Within ML-r²SCAN, the (010) surface of RhSiPt (space group Pmn21) is found to have a work function Φ of 5.0 eV. The (10-14) surface of Ti2Rh3Ga (space group P-3m1) was studied in ML-r²SCAN, where its work function Φ equals 4.3 eV. Within ML-r²SCAN, the (151) surface of PdCuSn (space group Cmcm) is found to have a work function Φ of 4.5 eV. The (100) facet of tetragonal AlInSe2 (space group I4/mcm, no. 140) was studied in ML-r2SCAN+rVV10, where its work function Φ equals 5.1 eV.